Q: What does ML-r2SCAN meta-GGA give for orthorhombic Al$_{2}$O$_{5}$Zr (Cmcm)?
A: The ionic contribution to the dielectric constant is 10.4.

Task: estimate the ML-r2SCAN meta-GGA result for tetragonal CdFO$_{15}$Rb$_{4}$V$_{5}$ (P4).
Answer: ionic contribution to the dielectric constant 6.7